Q: What does ML-r²SCAN+rVV10 with HSE06 band edges give for P63/mmc Ti2AlN(0001) on Cmcm NaAlF4(010) (remark: this method failed a lab check)?
A: The φBn is 2.81 eV.

Q: What does ML-r²SCAN+rVV10 with HSE06 band edges give for C2/m NbTe2(20-1) on R-3 MgPSe3(0001) (remark: this method failed a lab check)?
A: The φBn is 1.36 eV.

Task: estimate the ML-r²SCAN+rVV10 with HSE06 band edges result for the rhombohedral Y2C(0001)/cubic ZnGa2O4(110) interface (remark: this method failed a lab check).
Answer: φBn 0.24 eV

Task: estimate the ML-r²SCAN+rVV10 with HSE06 band edges result for the tetragonal MnIr(101)/orthorhombic TlF(100) interface (remark: this method failed a lab check).
Answer: φBn 0.90 eV

Task: estimate the ML-r²SCAN+rVV10 with HSE06 band edges result for the cubic RuAl(100)/antifluorite K2Te(111) interface (remark: this method failed a lab check).
Answer: φBn 0.13 eV

Q: What does ML-r²SCAN+rVV10 with HSE06 band edges give for the cubic TaC(100)/tetragonal Si3Ge(112) [diamond structure (110)] interface (remark: this method failed a lab check)?
A: The φBn is 0.64 eV.

Q: What does ML-r²SCAN+rVV10 with HSE06 band edges give for the δ-NbN(100)/SiC(111)B (F-43m) interface (remark: this method failed a lab check)?
A: The φBn is 0.68 eV.

Q: What does ML-r²SCAN+rVV10 with HSE06 band edges give for I4/mmm ZrH2(112) on Pnma YScO3(100) (remark: this method failed a lab check)?
A: The φBn is 1.93 eV.

Q: What does ML-r²SCAN+rVV10 with HSE06 band edges give for I4/mmm WSi2(110) on Pnma InSbS3(001) (remark: this method failed a lab check)?
A: The φBn is 0.42 eV.

Q: What does ML-r²SCAN+rVV10 with HSE06 band edges give for the TaN(10-10) (P-6m2)/monoclinic Bi2O3(11-1) interface (remark: this method failed a lab check)?
A: The φBn is 0.98 eV.

Task: estimate the ML-r²SCAN+rVV10 with HSE06 band edges result for the bcc V(100)/cubic C(111) interface, lattice match 3 (remark: this method failed a lab check).
Answer: φBn 4.11 eV

Q: What does ML-r²SCAN+rVV10 with HSE06 band edges give for the bcc Ta(110)/cubic GaN(110) interface (remark: this method failed a lab check)?
A: The φBn is 0.56 eV.

Task: estimate the ML-r²SCAN+rVV10 with HSE06 band edges result for the body-centered tetragonal In(101)/trigonal Si3N4(10-10) interface (remark: this method failed a lab check).
Answer: φBn 4.07 eV

Task: estimate the ML-r²SCAN+rVV10 with HSE06 band edges result for Cmcm HfSi2(010) on Fm-3m BaSe(100) (remark: this method failed a lab check).
Answer: φBn 0.38 eV

Q: What does ML-r²SCAN+rVV10 with HSE06 band edges give for the fcc Ni(100)/rhombohedral KDyS2(0001) interface (remark: this method failed a lab check; 4f levels left out)?
A: The φBn is 2.91 eV.

Q: What does ML-r²SCAN+rVV10 with HSE06 band edges give for the monoclinic Ta2Se3(10-1)/hexagonal WS2(0001) interface (remark: this method failed a lab check)?
A: The φBn is 0.73 eV.

Q: What does ML-r²SCAN+rVV10 with HSE06 band edges give for the NaTl-type LiGa(111)/cubic BaS(100) interface (remark: this method failed a lab check)?
A: The φBn is 0.55 eV.

Q: What does ML-r²SCAN+rVV10 with HSE06 band edges give for I4/mmm Mn2Au(103) on F-43m CdTe(100) (remark: this method failed a lab check)?
A: The φBn is 0.45 eV.

Task: estimate the ML-r²SCAN+rVV10 with HSE06 band edges result for P6/mmm YB2(10-11) on Fm-3m CaTe(100) (remark: this method failed a lab check).
Answer: φBn 0.41 eV

Q: What does ML-r²SCAN+rVV10 with HSE06 band edges give for the TaN(10-10) (P-62m)/hexagonal MoS2(0001) interface (remark: this method failed a lab check)?
A: The φBn is 0.48 eV.

Task: estimate the ML-r²SCAN+rVV10 with HSE06 band edges result for the cubic TiRu(100)/cubic ZrO2(110) interface, lattice match 2 (remark: this method failed a lab check).
Answer: φBn 0.94 eV

Q: What does ML-r²SCAN+rVV10 with HSE06 band edges give for the WC-type MoP(10-10)/rhombohedral NaYS2(10-14) interface (remark: this method failed a lab check)?
A: The φBn is 1.34 eV.

Task: estimate the ML-r²SCAN+rVV10 with HSE06 band edges result for the fcc Pt(100)/cubic SiGe(110) interface (remark: this method failed a lab check).
Answer: φBn 0.82 eV

Task: estimate the ML-r²SCAN+rVV10 with HSE06 band edges result for the C15 YNi2(110)/monoclinic ZrSe3(001) interface (remark: this method failed a lab check).
Answer: φBn 0.02 eV

Q: What does ML-r²SCAN+rVV10 with HSE06 band edges give for the tetragonal TiAl(101)/cubic CaSe(100) interface (remark: this method failed a lab check)?
A: The φBn is 0.56 eV.

Q: What does ML-r²SCAN+rVV10 with HSE06 band edges give for the cubic BaMoO3(110)/SiO2(110) (I-42d) interface (remark: this method failed a lab check)?
A: The φBn is 2.54 eV.

Q: What does ML-r²SCAN+rVV10 with HSE06 band edges give for the cubic PdCu3(110)/scheelite CaWO4(001) interface (remark: this method failed a lab check)?
A: The φBn is 0.99 eV.

Task: estimate the ML-r²SCAN+rVV10 with HSE06 band edges result for the cubic VN(100)/layered antiperovskite Na4OI2(001) interface (remark: this method failed a lab check).
Answer: φBn 1.61 eV

Q: What does ML-r²SCAN+rVV10 with HSE06 band edges give for the cubic MgPd(110)/orthorhombic BaGeO3(001) interface (remark: this method failed a lab check)?
A: The φBn is 0.69 eV.

Task: estimate the ML-r²SCAN+rVV10 with HSE06 band edges result for P42/mnm IrO2(100) on P42/nmc HfO2(100), fit 3 (remark: this method failed a lab check).
Answer: φBn 3.46 eV

Q: What does ML-r²SCAN+rVV10 with HSE06 band edges give for the CrB-type NiB(010)/hexagonal LiO(10-10) interface (remark: this method failed a lab check)?
A: The φBn is 3.11 eV.

Task: estimate the ML-r²SCAN+rVV10 with HSE06 band edges result for the cubic YB6(110)/cubic NaMgF3(110) interface, lattice match 2 (remark: this method failed a lab check).
Answer: φBn 2.53 eV